Compound	Functional	Remark	Electron barrier from the first layer into the second [eV]
YScO3/Sr0.5Ca0.5Sn0.75Ge0.25O3 on SrHf0.25Ti0.75O3(001)	an ML model of a dielectric-dependent hybrid with spin–orbit coupling	this method failed a lab check	-3.05
Ba<sub>0.5</sub>Ca<sub>0.5</sub>Zr<sub>0.75</sub>Ge<sub>0.25</sub>O<sub>3</sub>/LaSc<sub>0.75</sub>Lu<sub>0.25</sub>O<sub>3</sub> heterojunction on LaGaO<sub>3</sub>(001)	an ML model of a dielectric-dependent hybrid with spin–orbit coupling	this method failed a lab check	1.16
KTa<sub>0.5</sub>Nb<sub>0.5</sub>O<sub>3</sub>/Ba<sub>0.5</sub>Sr<sub>0.5</sub>TiO<sub>3</sub> heterojunction on BaSn<sub>0.75</sub>Ge<sub>0.25</sub>O<sub>3</sub>(001)	an ML model of a dielectric-dependent hybrid with spin–orbit coupling	this method failed a lab check	0.21
Y<sub>0.5</sub>Bi<sub>0.5</sub>ScO<sub>3</sub>/LaInO<sub>3</sub> heterojunction on KSbO<sub>3</sub>(001)	an ML model of a dielectric-dependent hybrid with spin–orbit coupling	this method failed a lab check	-0.02
β-In<sub>0.5</sub>Ga<sub>1.5</sub>O<sub>3</sub>/β-In<sub>0.25</sub>Ga<sub>1.75</sub>O<sub>3</sub> heterojunction on β-Al<sub>1.25</sub>In<sub>0.25</sub>Ga<sub>0.5</sub>O<sub>3</sub>(−201)	an ML model of a dielectric-dependent hybrid with spin–orbit coupling	this method failed a lab check	0.14
SrZr0.75Ti0.25O3/AgSbO3 on SrTiO3(001)	an ML model of a dielectric-dependent hybrid with spin–orbit coupling	this method failed a lab check	-2.98
NaSbO<sub>3</sub>/LaGa<sub>0.5</sub>Sc<sub>0.5</sub>O<sub>3</sub> heterojunction on GdScO<sub>3</sub>(001)	an ML model of a dielectric-dependent hybrid with spin–orbit coupling	this method failed a lab check	3.95
β-Al<sub>1.25</sub>In<sub>0.25</sub>Ga<sub>0.5</sub>O<sub>3</sub>/β-Al<sub>0.75</sub>Ga<sub>1.25</sub>O<sub>3</sub> heterojunction on β-AlGaO<sub>3</sub>(001)	an ML model of a dielectric-dependent hybrid with spin–orbit coupling	this method failed a lab check	0.04
β-Al0.75In0.5Ga0.75O3/β-In0.25Ga1.75O3 on β-Al1.25In0.5Ga0.25O3(−201)	an ML model of a dielectric-dependent hybrid with spin–orbit coupling	this method failed a lab check	-0.27
β-In<sub>0.5</sub>Ga<sub>1.5</sub>O<sub>3</sub>/β-Al<sub>0.5</sub>Ga<sub>1.5</sub>O<sub>3</sub> heterojunction on β-Ga<sub>2</sub>O<sub>3</sub>(001)	an ML model of a dielectric-dependent hybrid with spin–orbit coupling	this method failed a lab check	0.71
NaTa0.75Sb0.25O3/NaSbO3 on LaScO3(001)	an ML model of a dielectric-dependent hybrid with spin–orbit coupling	this method failed a lab check	-1.67
La<sub>0.5</sub>Bi<sub>0.5</sub>ScO<sub>3</sub>/NaTaO<sub>3</sub> heterojunction on Ba<sub>0.5</sub>Sr<sub>0.5</sub>Hf<sub>0.25</sub>Sn<sub>0.75</sub>O<sub>3</sub>(001)	an ML model of a dielectric-dependent hybrid with spin–orbit coupling	this method failed a lab check	-0.57